Surrogate-model predictions

4H-SiC, Sn_Si-N_i complex; ML-estimated HSE06; binding energy (positive if they attract) (Sn_Si(0) + N_i(+1) → Sn_Si–N_i(+1)) -0.09 eV
monoclinic HfO2, interstitial Cu beside Cd in place of one Hf atom; ML-estimated HSE06; binding energy of the neutral pair 6.76 eV